# Properties predicted by machine learning for known or invented materials

rhombohedral GeSbTe₃ in R-3, #148 by ML-r2SCAN+rVV10 -> me* 0.120 mₑ